Estimates, from a fitted model

ML-estimated in-plane lattice constant [angstroms]:
Cs2NaTbCl6 (Fm-3m) | 10.87
ZrCu₂.₄₁Ag₂.₅₉ (F4̄3m) | 7.22
Cs₂SiGe₃O₉ (P6₃/m) | 8.16
Mn₆CeGe₆ (P6/mmm) | 5.233
Chevrel-phase Mo₆NdSe₈ | 9.76
AlBa₃N₃ (R3̄) | 8.96
Nb₄Sr₇Br₂O₁₅ (R3̄m) | 6.57
Nb₃.₈₄Ge₀.₁₆ (Pm3̄n) | 5.028
LiRb₂SbBr₆ (Fm3̄m) | 10.25
SmMg₁.₈Zn₀.₂Bi₂ (P3̄m1) | 4.932
Ca2Cu2Sb2O (P63/mmc) | 4.260
Mn₂B₅Ni₁₁.₂Co₂.₈ (I4₁/amd) | 8.87
Zr0.22Hf0.78S2 (P42/mnm) | 4.705
EuAl₃Si₀.₉₈Ge₀.₀₂ (I4/mmm) | 4.604
AuCr (Pm3̄m) | 3.228
AuBiCe (P6₃/mmc) | 4.830